melt-quenched amorphous aluminum-nickel-boron (71 at.% Al, 23 at.% Ni and 6 at.% B) by ML-r²SCAN (remark: a learned potential made the glass) => energy of formation from the elements -0.18 eV atom⁻¹